Learned estimates of DFT results for possibly hypothetical materials (not simulated directly).

When CuZnAlTe$_{3}$ (copper zinc aluminum telluride) [Cm, #8] is calculated with ML-r2SCAN+rVV10 and PBEsol+U, the vibrational part of the static dielectric constant is 1.95.
When Cs$_{3}$AlP$_{2}$ (cesium aluminum phosphide) [Ibam, #72] is calculated with ML-DFT (r2SCAN), the vibrational part of the static dielectric constant is 6.9.
We ran ML-DFT (r2SCAN) on Na3GaP2 [Ibam] and found that its vibrational part of the static dielectric constant is 8.8.
When Ca$_{3}$Al$_{3}$BiN$_{3}$O [R3, #146] is calculated with ML-DFT (r2SCAN), the vibrational part of the static dielectric constant is 8.6.